At the ML-r²SCAN+U level, Tl3Cu2CoF9 (R32) shows a largest local spin moment inside an integration sphere of 2.68 μB.
According to ML-r2SCAN, BiFeInLa6N3 (P-43m, No. 215) has a largest local spin moment inside an integration sphere of 2.54 μB.
According to ML-r2SCAN, Ir6In5Al (Cmmm) has a largest local spin moment inside an integration sphere of 0.33 μB.
According to ML-r²SCAN+U+rVV10, potassium trichlorocuprate(II) (P21/c, No. 14) has a largest local spin moment inside an integration sphere of 0.62 μB.
At the ML-r2SCAN level, Zr2As2Cr2CN (P4mm) shows a largest local spin moment inside an integration sphere of 2.32 μB.
At the ML-r²SCAN+U level, CrCuLa2O6 (P21/c, No. 14) shows a largest local spin moment inside an integration sphere of 2.05 μB.
According to ML-r2SCAN, Al4NiSc2Si2 (I4/mmm, No. 139) has a largest local spin moment inside an integration sphere of 0.28 μB.
According to ML-r2SCAN, Si6Pd19RuRh5 (P4/mmm, No. 123) has a largest local spin moment inside an integration sphere of 1.36 μB.
According to ML-r²SCAN+rVV10, ordered GdOI0.5Br0.5 (P4mm, No. 99) has a largest local spin moment inside an integration sphere of 6.93 μB.
At the ML-r²SCAN+U level, ZrMn2F8 (C2/m, No. 12) shows a largest local spin moment inside an integration sphere of 4.29 μB.
At the ML-r²SCAN+U+rVV10 level, Al3GaCo2F18 (P-1) shows a largest local spin moment inside an integration sphere of 3.13 μB.
According to ML-r2SCAN, MoScSr2AsO3 (P4/nmm, No. 129) has a largest local spin moment inside an integration sphere of 0.67 μB.